Estimated by a model fitted to DFT

Within ML-r2SCAN+rVV10, Ba(110) on MoSi2(001) (molybdenum disilicide structure) (remark: this method has passed no lab check, and failed one on pairs that react) is found to have a work of separation (WoS) of 2.17 J/m².
Cmcm Zr3AlN(001) on P4/mmm Ba2Nb5O9(001) was studied in ML-r2SCAN+rVV10, where its work of interfacial separation equals 2.29 J/m².
Im-3m Cs(100) on Pm-3m MgPd(110) was studied in ML-r2SCAN+rVV10, where its work of interfacial separation equals 0.68 J/m².
cubic YPt3(100) grown on tetragonal Na4OI2(001) was studied in ML-r2SCAN+rVV10 (remark: this method failed a lab check: work of separation), where its work of interfacial separation equals 0.78 J/m².